None of the values below was calculated or measured; each is a machine-learned estimate of what the named method would yield. Some random noise has been added.

Density functional theory with ML-predicted HSE06 puts the defect-pair binding energy for Si (Fd-3m) containing the Re_Si substitutional defect and an interstitial S atom as nearest neighbours (remark: all defects neutral) at about 1.13 eV.
Next is a single Nb atom replacing Ge and the B_i defect on neighbouring sites in SiGe, where ML-predicted HSE06 puts the association energy (energy released on pairing, with all species neutral) at about 1.80 eV.
With exchange and correlation described by ML-predicted r2SCAN, the dopant segregation energy (best interface site relative to the semiconductor interior, negative if the interface is preferred) for substitutional Al placed at the CaGe-on-Si(110) interface (remark: an idealized interface) is -1.05 eV.
The ML-predicted r2SCAN result for the solute segregation energy (energy with the dopant at its preferred interface site less that with it in the semiconductor) of the Na interstitial placed at the amorphous La0.8Si0.2O1.6-on-Si(001) interface (remark: an idealized interface; a learned potential made the glass) is about -1.60 eV.
The pair binding energy for the nearest-neighbour pair of a single Sb atom replacing S and an extra Ni atom on the monolayer in monolayer WS2 (remark: all defects neutral), according to ML-predicted HSE06, is about 1.9 eV.
Modelling CuZn(110) bonded to CoSi(110) (FeSi structure) with F at 8.3 atoms per nm² in between (remark: not checked against measurements) with ML-predicted r2SCAN, one finds that the interfacial work of separation (both surfaces relaxed, impurity retained by the one that binds it more strongly) is 0.21 J/m².
Estimated binding energy (separated minus paired, all defects neutral) for a defect pair in germanium with Zr at an interstitial site next to interstitial Na (ML-predicted HSE06): 0.8 eV.
If ML-predicted r2SCAN+rVV10 is used for the Sn(100)/rock salt-type BaO(001) stack with Mn impurities at 1.3e15 cm⁻² between the layers (remark: this method failed a lab check: a work of adhesion's change between two substrates), the resulting film-substrate work of separation (including relaxation, with the impurity remaining on the surface where it is more stable) is 1.6 J/m2.
For a defect pair in Si with the Co_i defect next to substitutional Br, the neutral binding energy (referenced to the two isolated neutral defects, positive if pairing is favoured) expected from ML-predicted HSE06 is 1.44 eV.
The value we adopt for the ML-predicted HSE06 binding energy (energy released when two neutral defects form a neutral pair) of interstitial Cu with one Sc atom in an interstitial position as its nearest neighbour in SiO2 is -0.75 eV.
If ML-predicted HSE06 is used for a vacant lattice site and the Ta-on-Si substitution on neighbouring sites in silicon, the resulting neutral-pair binding energy is 3.54 eV.
Turning to Ir(111)/Sr-ended orthorhombic perovskite-type SrHfO3(010) with Cl at 9.0 atoms per nm² between film and substrate (remark: this method failed a lab check: a work of adhesion's change between two substrates), the ML-predicted r2SCAN+rVV10 relaxed film-substrate work of separation amounts to about 0.8 J/m².
Q: What is the ML-predicted HSE06 pair stabilization energy (energy saved by combining two neutral defects into a neutral complex) for bixbyite Y2O3 containing N on the O sublattice and C at a site normally held by Y as nearest neighbours? A: 6.0 eV.
With ML-predicted r2SCAN+rVV10, the work of separation after relaxation for Cu(111) on lithium niobate-type LiNbO3(11-20) with 1.3e15 atoms/cm² of H between them (remark: this method failed a lab check: a work of adhesion's change between two substrates) is 0.2 J/m².
